Estimates, from a fitted model

Columns: ML-estimated hardness [GPa]; ML-estimated Young's modulus [gigapascals]; ML-estimated mean atomic volume [Å³]
Pr2.92Ce0.08Ni1.56Sn7 (Cmmm) 3.1, 90, 24.6
Ce1 Mn2 Sn2 2.8, 90, 22.2
Sr2HgSn3 1.5, 53, 29.9
Nb1 Pt2 Sb2 Ti1 5.2, 140, 19.87
AgGePt2 3.3, 110, 15.34
Ni0.89Ge2Pd0.004Os0.076Ir0.03 (Pnnm) 6.5, 150, 15.19
As1 C1 Ti3 10, 230, 13.75
Ca0.1988Ti0.7952Nb0.1Al0.906 4.8, 150, 17.96
Ti1.0584Al0.0216Nb0.9Cr4.02 9, 210, 13.91
SiAu2 3.3, 90, 16.72
Sr4Sc2BIr2 2.9, 52, 27.7
Fe1 Hf1 Pd1 7.3, 170, 15.74
Al3Ge (Pm-3n) 2.8, 80, 17.69
Nb0.96Re0.04 1.6, 100, 17.92
Al2 Co1 S4 5.0, 90, 18.24
TbHoCr2C3 10, 190, 13.31
Al60 Na3 (Pm-3n) 2.1, 75, 17.79
C2 Nb3 14, 360, 12.75
As2 Se4 Zn1 1.2, 38, 24.8
Y0.99Ca0.01CrO3 13, 260, 10.89
Ti0.82Ta0.085Nb0.015Al1.08 4.4, 190, 16.28
Ga6 P1 3.6, 90, 20.3
C2 Nb2 Ni1 Pt1 (P6_3/mmc) 7.8, 260, 11.97
Ga1 Mn3 Mo2 7.2, 230, 13.63
Mn3 Si1 W2 14, 310, 12.77
Br2 Cl5 Cs3 Sn2 0.58, 20, 36.7
B1 Ir6 Mg2 (Fm-3m) 9, 260, 13.87
V4GaN3 5.6, 300, 10.25
V0.7Ti0.3C 35, 480, 9.50
C1 Mo1 23, 546, 10.25
LaNbSi3O10 9, 130, 13.23
Cd3 Nb2 O8 5.0, 110, 13.23